crystal & functional & unrelaxed work of adhesion [J/m2] \\
\hline
single-layer phosphorene on a Ca2N electrode & ML-r2SCAN+rVV10 & 1.83 \\
monolayer HfS2 on As(01-12) & ML-r2SCAN+rVV10 & 0.34 \\
single-layer Sb2Te3 on a Pd(100) electrode & ML-r2SCAN+rVV10 & 2.36 \\
monolayer TiS3 on Y(0001) & ML-r2SCAN+rVV10 & 6.11 \\
single-layer SnS on a Ga(010) electrode & ML-r2SCAN+rVV10 & 0.96 \\
single-layer Bi2Te3 on a Nb(110) electrode & ML-r2SCAN+rVV10 & 3.55 \\
monolayer MoTe2 on Ni(110) & ML-r2SCAN+rVV10 & 1.53 \\
single-layer PdSe2 on a Zr(0001) electrode & ML-r2SCAN+rVV10 & 5.59 \\
single-layer SnO on a NiTe2 electrode & ML-r2SCAN+rVV10 & 0.26 \\
single-layer ZrS2 on a Re(0001) electrode & ML-r2SCAN+rVV10 & 1.76 \\
monolayer GaS on Ag(111) & ML-r2SCAN+rVV10 & 0.44 \\
single-layer phosphorene on a Mo(110) electrode & ML-r2SCAN+rVV10 & 4.83 \\